Learned estimates of DFT results for materials that may not exist (not first-principles results)

[ML-DFT (r2SCAN)] Ba₄ZrO₆ (space group P2₁2₁2₁): κL (avg., isotopically pure, 300 K, r2SCAN-BTE) = 1.47 W/m-K
[ML-r²SCAN+U] Mn₂Mo₃O₈ (space group P6₃mc): hole mass = 11.6 m_e
[ML-DFT (r2SCAN)] BaCaInS₃ (space group P4/n): shear modulus = 21.8 GPa
[ML-r²SCAN with HSE06's shift] a-Te₀.₅₅Ta₀.₄₅Ox (remark: a learned potential made the glass; this method failed a lab check): estimated optical gap E_opt from Tauc extrapolation = 3.87 eV
[ML-DFT (r2SCAN)] YPt₂PSi (space group P4/nmm): estimated bandgap = 0.00 eV
[ML-r²SCAN+rVV10] a-Ge–Te–Se (41 at.% Ge, 41 at.% Te and 18 at.% Se) (remark: a learned potential made the glass): Young's modulus = 24.0 GPa
[ML-r²SCAN+rVV10] Sr₂Nd₅Ge₃I₂Cl₃ (space group Pna2₁): ΔEf = -1.61 eV per atom
[ML-DFT (r2SCAN)] Ti3TaOs3Si2 (space group P-62m), (21-31) surface: surface energy σ = 2.70 J/m²
[ML-HSE06+SOC] In₀.₁₈₇₅Ga₀.₈₁₂₅As/In₀.₅Al₀.₃₁₂₅Ga₀.₁₈₇₅As heterojunction (substrate: GaAs(110)) (remark: this method failed a lab check): valence band discontinuity ΔEv (positive if higher in the first layer) = 0.05 eV
[an ML model of the study of a defect (r²SCAN, against HSE06's band edges, with one trapped carrier's self-interaction removed)] ordered Ga₀.₂₅Al₁.₇₅O₃ (space group R-3), lithium interstitial (remark: further charges may be stable): E_form (mid-gap Fermi level, growth conditions favoring the defect) = 1.94 eV
[ML-r²SCAN+rVV10 with HSE06 band edges] monolayer BiOI on Ni(100) (remark: this method failed a lab check): Schottky barrier Φn = -0.52 eV
[ML-r²SCAN+rVV10] a-Zr₀.₃₄Al₀.₃₃Ta₀.₂₂Si₀.₁₁Ox (remark: a learned potential made the glass): E_form = -3.28 eV per atom
[ML-r²SCAN+rVV10] Na₃PS₄ (space group P-42₁c), (201) surface: ionization potential (IP) = 4.84 eV
[ML-hybrid DFT (HSE06)] SrThO₃ (space group Pnma): ε∞ = 3.74
[ML-DFT (r2SCAN)] Ga₂AsSb(001)/NbB₂ interface: areal energy density of the interface = 1.39 J/m²
[ML-HSE06+SOC] In₀.₅Al₀.₁₂₅Ga₀.₃₇₅Sb/InP₀.₈₇₅Sb₀.₁₂₅ heterojunction (substrate: InP(001)) (remark: this method failed a lab check): valence band discontinuity ΔEv (positive if higher in the first layer) = 1.06 eV